# Machine-learning estimates for real and hypothetical materials (not simulated directly)

amorphous Zr<sub>0.8</sub>Ti<sub>0.12</sub>Y<sub>0.08</sub>O<sub>1.08</sub>N<sub>0.58</sub> was studied in ML-r2SCAN+rVV10 (remark: a learned potential made the glass), where its Young's modulus equals 147 GPa.